# Approximate values from a learned model (not first-principles results)

La3Cu4Al2 (C2/m) / ML-r²SCAN / rms Fermi velocity 3.40 ×10⁵ m/s
Ba4SiS6 (Pnn2) / ML-r2SCAN shifted to the HSE06 gap / onset of direct absorption at 10 per μm 4.29 eV